Estimates, from a fitted model

For each compound: ML-estimated elastic constant C12 [GPa]; ML-estimated modulus of rigidity [GPa]; ML-estimated Debye temperature Θ_D [K]
Ti0.92Zr0.08 = 80, 43.2, 364
Cd2Si = 42, 33.3, 273
Zn3Ni4F14 = 100, 43.4, 445
VTaS = 110, 82, 359
In3Cr2F11 = 26, 16.6, 245
ErRbF4 = 26, 22.4, 274
NdKO2 = 57, 45.1, 370
Pt3C = 210, 59, 226
Cs0.7Rb0.3CaF3 = 24, 26.7, 328
W0.6N0.4 = 210, 179, 445
tetragonal Al2B [I4/mmm] = 70, 60, 614
SrBr2N4O12 = 14, 9.3, 228
Mn2Tm2O5 = 110, 63, 403
Sr2BaTe3 = 16, 20.5, 192
cubic dipotassium tetrasulfide [Fm-3m] = 11, 7.9, 213
Ag0.92Au0.08 = 90, 32.9, 222
Ti0.16Ni0.84 = 140, 86, 447
Pt0.92Ru0.08 = 220, 67, 237
Mn0.7Co0.3 = 90, 82, 444